# Values estimated by a neural network for possibly hypothetical materials (not simulated directly)

| formula | symmetry | functional | ρ0λ along the best axis [×10⁻¹⁶ Ω m²] |
|---|---|---|---|
| Ca2CrPd3Sn4 | P-4m2 | ML-r²SCAN | 14.1 |
| Au3Cu2In2Y4 | Cm | ML-r²SCAN | 13.2 |
| Ba5NPd | C2/c | ML-r²SCAN | 58.5 |
| AuCa6Zn5 | Immm | ML-r²SCAN | 11.6 |
| Nb6Zn3Cu5S10O12 | I-4m2 | ML-r²SCAN+rVV10 | 56.6 |
| Ba6Cl2NO3 | C2/m | ML-r²SCAN | 35.5 |
| FeGe3La2Zn4 | P-4m2 | ML-r²SCAN | 32.9 |
| AgPdSc | P63/mmc | ML-r²SCAN | 11.3 |
| Ba8Hf16ZnCd3Sb12 | Cm | ML-r²SCAN | 28.6 |
| Al3Bi3Ga3Ni | P42/nnm | ML-r²SCAN | 12.1 |
| GaMoPt2 | P4/mmm | ML-r²SCAN | 10.0 |
| Ca2Pd3Sc | P-3m1 | ML-r²SCAN | 12.7 |
| La3Ge4 | Cmcm | ML-r²SCAN | 27.8 |
| BeCu4In5 | P4/mmm | ML-r²SCAN | 9.7 |
| NbPt3Sc | C2/c | ML-r²SCAN | 12.3 |
| Ag6Au6Sr | Immm | ML-r²SCAN | 13.9 |
| Be2Ge2Sn7 | Cmmm | ML-r²SCAN | 112 |
| Sc3NbPt4 | Pmmm | ML-r²SCAN | 7.7 |
| Ba4AsI3 | Cmmm | ML-r²SCAN+rVV10 | 28.1 |
| SbSi2Te4 | Fmmm | ML-r²SCAN+rVV10 | 35.2 |
| Ag4Mg2PtY | R-3m | ML-r²SCAN | 11.8 |
| CrBeP | P-62m | ML-r²SCAN | 41.0 |
| Sc2NaS | P21/c | ML-r²SCAN | 27.5 |
| B2Co5K2Si | P4/mbm | ML-r²SCAN | 13.9 |
| C9Ca2Sc4V4W8Zr9 | C2/c | ML-r²SCAN | 19.9 |
| BaYAu2As2 | P-3m1 | ML-r²SCAN+rVV10 | 22.7 |
| In5La2Pd3 | Ibam | ML-r²SCAN | 20.9 |
| AlAu2Co2Pt2Sr9 | P3m1 | ML-r²SCAN | 38.9 |
| Pd7InTe2 | I4/mmm | ML-r²SCAN | 15.8 |
| Se2Ti4VZr2 | P2/m | ML-r²SCAN | 20.1 |
| Al4Ba2CuSi3 | P-4m2 | ML-r²SCAN | 18.3 |
| La2Zn | P-31m | ML-r²SCAN | 20.9 |